# A fitted model's guesses (not simulated directly)

crystal  symmetry  functional  result
P10H7FN4  P-1  ML-r²SCAN+rVV10 shifted to the HSE06 gap  energy at which direct absorption first reaches 10 per micrometre 3.54 eV
scandium titanium zinc boride Sc2TiZnB  P4/mmm, #123  ML-r2SCAN meta-GGA  second-order elastic constant C44 66.9 GPa